These calculated values have been blurred a little, so none is exact

Calculations on F on O's site next to Si on Hf's site in HfO2 (Pca21) with approximate hybrid DFT (HSE06) (remark: some electrons of F_O–Si_Hf(-5) may be the host's own; F_O–Si_Hf(-5) may not be converged; the host may rearrange around F_O–Si_Hf(-5)) yield an E_bind (F_O′ + Si_Hf′′ + 2 e⁻ -> (F_O–Si_Hf)′′′′′, energy cost of separating the pair) of 1.86 eV.